Estimates, from a fitted model

# ML-estimated shear modulus G [GPa]; ML-estimated polycrystalline bulk modulus [GPa]; ML-estimated melting point [kelvin]
Li4Pt2Ti3O12, 60 120 1500
Cr$_{2}$GeS$_{4}$, 42.5 65 1300
Pd$_{2}$Pt, 58 230 1800
Dy2BaFe2O7, 72 150 2000
NbVB, 169 240 2500
Fe$_{0.9}$Co$_{3.1}$, 77 170 1700
MoFeF (Im$\bar{3}$m, cubic), 63 160 1500
P42/mnm Hf2.6Ni2Sn0.4, 67 150 1900
Sm$_{0.95}$Nd$_{0.05}$Bi, 31.7 60 2000
EuGd$_{2}$Al$_{2}$O$_{7}$, 99 170 2000
Zn(HS)$_{2}$ (P$\bar{3}$m1, trigonal), 11.6 20 710
Zr2SnGe, 60 120 2000
H4 Mn1 O6 S1, 18.2 38 650
Au$_{6}$Br$_{5}$, 4.18 16 510
BaCsF$_{3}$ (Pm$\bar{3}$m, cubic), 16.8 37 1300
gadolinium diboride (GdB$_{2}$), 127 150 2300
Sr(HO)$_{2}$, 19.6 32 1000
Ni$_{2}$GeB$_{2}$C, 84 190 1400
Ga$_{19}$Mn$_{11}$, 50.0 80 1000
HoOs$_{2}$AsP, 80 170 1900
R-3 Ca3MnMo5, 39.5 100 1400
ErSnAu$_{2}$, 23.7 110 1400
Sr$_{0.94}$Ca$_{0.06}$CuSb (P6$_{3}$/mmc, hexagonal), 35.3 54 1300
Fe$_{2}$SeO$_{2}$ (I4/mmm, tetragonal), 35.1 90 1300
WS3, 20.2 28 1000
Ni4Sb7.21Sn4.79, 41.5 80 940
Al$_{3}$Cr$_{9}$Si$_{4}$, 104 160 1600
ZrMnPd, 47.4 130 1500
F-43m Dy3.07MnMg1.93, 24.6 50 1100
ZrNb$_{2}$Ni$_{4}$As$_{4}$, 66 160 1600
Ta$_{4}$Al$_{0.94}$Au$_{0.06}$C$_{3}$, 135 250 2800
Mo$_{0.96}$Re$_{0.04}$ (Im$\bar{3}$m, cubic), 129 270 2800